Surrogate-model predictions

estimated hybrid DFT (HSE06) run on h-BN (No. 194), beryllium interstitial defect paired with an oxygen interstitial defect finished: binding energy (positive if they attract) (Fermi level at the valence band's top) = 0.82 eV
ML-hybrid DFT (HSE06) run on ordered Hf0.5Zr0.5O2 (No. 7), substitutional tungsten on the hafnium site paired with a lithium interstitial defect, ordered alloy finished: binding energy (positive if they attract) (W_Hf(+1) + Li_i(+1) → W_Hf–Li_i(+2)) = 0.08 eV
ML-hybrid DFT (HSE06) run on Si-I, vacancy paired with a vanadium interstitial defect finished: binding energy (positive if they attract) (between neutral defects) = 3.05 eV
estimated hybrid DFT (HSE06) run on baddeleyite (ZrO2), substitutional phosphorus on the zirconium site paired with an iron interstitial defect finished: binding energy (positive if they attract) (P_Zr(+1) + Fe_i(+3) → P_Zr–Fe_i(+4)) = 0.46 eV
ML-hybrid DFT (HSE06) run on Si2N2O (No. 36), substitutional indium on the silicon site paired with substitutional sodium on the silicon site (remark: shallow levels aren't counted) finished: transition level above valence band (-1/-2) = 1.9 eV
ML-estimated hybrid DFT (HSE06) run on InGaZnO4 (No. 10), helium interstitial migration, ordered crystalline, 2+ charge state finished: migration barrier = 1.2 eV
ML-estimated hybrid DFT (HSE06) run on C (Fd-3m), As on C's site next to interstitial vanadium (V, which isn't a vacancy) finished: binding energy (positive if they attract) (As_C(+1) + vanadium_i(0) → As_C–vanadium_i(+1)) = 1.26 eV
ML-hybrid DFT (HSE06) run on β-SiC, substitutional sodium on the silicon site paired with substitutional platinum on the silicon site finished: binding energy (positive if they attract) (Na_Si(-2) + Pt_Si(-1) → Na_Si–Pt_Si(-3)) = -0.19 eV
ML-estimated hybrid DFT (HSE06) run on beta-Si3N4, substitutional niobium on the silicon site paired with a silicon-on-nitrogen antisite (remark: shallow levels aren't counted) finished: transition level above valence band (+3/+2) = 0.95 eV
estimated hybrid DFT (HSE06) run on ZB GaAs, substitutional bromine on the arsenic site paired with substitutional nitrogen on the arsenic site finished: binding energy (positive if they attract) (between neutral defects) = 0.3 eV
estimated hybrid DFT (HSE06) run on wurtzite GaN, substitutional phosphorus on the nitrogen site paired with a sodium interstitial defect finished: binding energy (positive if they attract) (Fermi level at the valence band's top) = 0.06 eV
estimated DFT (r2SCAN) run on SnO2 (No. 136), tantalum interstitial migration, rutile, 2+ charge state finished: migration barrier = 1.41 eV
ML-predicted hybrid DFT (HSE06) run on monoclinic Ga2O3, iron interstitial defect paired with a lithium interstitial defect finished: binding energy (positive if they attract) (Fe_i(0) + Li_i(+1) → Fe_i–Li_i(+1)) = 0.19 eV
ML-estimated DFT (r2SCAN) run on ZnTe (No. 216), hydrogen interstitial migration, zinc-blende, 1- charge state finished: migration barrier = 0.86 eV
surrogate hybrid DFT (HSE06) run on HfO2 (Pca21), C on O's site next to Fe on Hf's site finished: binding energy (positive if they attract) (C_O(+3) + Fe_Hf(-1) → C_O–Fe_Hf(+2)) = 2.71 eV
estimated hybrid DFT (HSE06) run on diamond-cubic Ge (No. 227), substitutional sulfur paired with a chromium interstitial defect (remark: shallow levels aren't counted) finished: transition level above valence band (+1/0) = 0.59 eV
estimated hybrid DFT (HSE06) run on alpha-Al2O3 (R-3c), Be on Al's site next to interstitial C finished: binding energy (positive if they attract) (Be_Al(-1) + C_i(+2) → Be_Al–C_i(+1)) = 2.57 eV
surrogate hybrid DFT (HSE06) run on zinc-blende GaP (No. 216), substitutional chlorine on the phosphorus site paired with a copper interstitial defect (remark: shallow levels aren't counted) finished: transition level above valence band (0/-1) = 1.96 eV
estimated hybrid DFT (HSE06) run on MgO (No. 225), substitutional gallium on the oxygen site paired with substitutional lithium on the magnesium site (remark: shallow levels aren't counted) finished: transition level above valence band (-1/-2) = 4.53 eV
estimated hybrid DFT (HSE06) run on bixbyite In2O3 (Ia-3), Re on In's site next to S on O's site finished: binding energy (positive if they attract) (Re_In(+2) + S_O(0) → Re_In–S_O(+2)) = 0.19 eV
surrogate hybrid DFT (HSE06) run on α-quartz SiO2, substitutional sodium on the silicon site paired with substitutional niobium on the silicon site finished: binding energy (positive if they attract) (Na_Si(+1) + Nb_Si(+1) → Na_Si–Nb_Si(+2)) = 0.51 eV
ML-predicted hybrid DFT (HSE06) run on 2H-MoS2, substitutional lanthanum on the molybdenum site paired with substitutional yttrium on the molybdenum site finished: binding energy (positive if they attract) (La_Mo(+1) + Y_Mo(-1) → La_Mo–Y_Mo(0)) = 1.03 eV
ML-estimated hybrid DFT (HSE06) run on AlAs (No. 216), carbon interstitial migration, zinc-blende, 2+ charge state finished: migration barrier = 0.99 eV
ML-estimated hybrid DFT (HSE06) run on CuAu-I ordered In0.5Ga0.5As, substitutional iron on the indium site paired with a missing gallium atom, ordered alloy (remark: shallow levels aren't counted) finished: transition level below conduction band (-1/-2) = 0.27 eV
ML-estimated hybrid DFT (HSE06) run on wurtzite AlN, substitutional sulfur on the nitrogen site paired with substitutional tin on the aluminum site finished: binding energy (positive if they attract) (S_N(+1) + Sn_Al(-1) → S_N–Sn_Al(0)) = 1.12 eV
ML-hybrid DFT (HSE06) run on 2H-WS2, missing tungsten atom paired with a lithium interstitial defect (remark: shallow levels aren't counted) finished: transition level above valence band (-1/-2) = 0.78 eV
ML-hybrid DFT (HSE06) run on HfSiO4 (No. 141), substitutional scandium on the hafnium site paired with substitutional tungsten on the hafnium site finished: binding energy (positive if they attract) (Fermi level at the valence band's top) = -0.06 eV
ML-predicted hybrid DFT (HSE06) run on alpha-SnO, substitutional sulfur on the oxygen site paired with a carbon interstitial defect finished: binding energy (positive if they attract) (Fermi level at the valence band's top) = 0.18 eV
ML-hybrid DFT (HSE06) run on Sc2O3 (Ia-3), Mo migration by the interstitial mechanism, bixbyite, charge +4 finished: migration barrier = 2.01 eV
estimated hybrid DFT (HSE06) run on anatase TiO2 (No. 141), substitutional selenium on the oxygen site paired with a potassium interstitial defect (remark: shallow levels aren't counted) finished: transition level above valence band (+7/+5) = 1.23 eV
surrogate hybrid DFT (HSE06) run on zinc-blende CdTe (No. 216), substitutional aluminum on the cadmium site paired with a missing tellurium atom finished: binding energy (positive if they attract) (Al_Cd(+1) + v_Te(+2) → Al_Cd–v_Te(+3)) = -0.7 eV
surrogate hybrid DFT (HSE06) run on wurtzite ZnO (P63mc), Ge on Zn's site next to interstitial Na finished: binding energy (positive if they attract) (between neutral defects) = 0.08 eV